Compound; Space group; System; Method; Result
(111)-oriented Sr₂Ti₆O₁₃ surface; C2/m, No. 12; -; ML-RPBE; adsorption energy of H by RPBE -0.2 eV
(100)-oriented CaCuAl surface; Pbcm, No. 57; -; ML-DFT (r2SCAN); adsorption energy of H by r2SCAN -0.6 eV
(001)-oriented ZrVN surface; P4/nmm, No. 129; -; ML-RPBE; adsorption energy of N by RPBE 1.3 eV
YGa2Al; Pmmn; (001) surface; ML-RPBE; adsorption energy of H by RPBE 0.0 eV